Estimates for ideal, clean interfaces

ML-estimated r²SCAN+rVV10 run on Sc(0001) on CaWO4(001) (scheelite structure) (remark: this method failed a lab check: a work of adhesion's change between two substrates) finished: interfacial cleavage energy = 2.02 J/m^2
ML-estimated r²SCAN+rVV10 run on Ti₃AlN(100) [Pm3̄m]/SRO(010) [Pnma] finished: work of separation (WoS) = 6.57 J/m^2
ML-estimated r²SCAN+rVV10 run on Co₂FeAl(110) [Fm3̄m]/hafnium(101̄1) [P6₃/mmc] finished: work of separation (WoS) = 4.27 J/m^2
ML-estimated r²SCAN+rVV10 run on Ru₇B₃(101̄0) [P6₃mc]/dicobalt boride (211) [I4/mcm] finished: work of separation (WoS) = 4.69 J/m^2
ML-estimated r²SCAN+rVV10 run on copper(001)/strontium fluoride (110) interface (remark: this method failed a lab check: a work of adhesion's change between two substrates) finished: interfacial cleavage energy = 0.44 J/m^2
ML-estimated r²SCAN+rVV10 run on Fd-3m LaRu2(100) on F-43m AlP(100) (remark: this method failed a lab check: work of separation) finished: work of separation (WoS) = 3.61 J/m^2
ML-estimated r²SCAN+rVV10 run on lanthanum fluorosulfide (001) [P4/nmm]/calcium stannate (010) [Pnma] finished: work of separation (WoS) = 1.33 J/m^2
ML-estimated r²SCAN+rVV10 run on Sr(001) on MoO2(100) (tugarinovite structure) (remark: this method has passed no lab check, and failed one on pairs that react) finished: interfacial cleavage energy = 1.96 J/m^2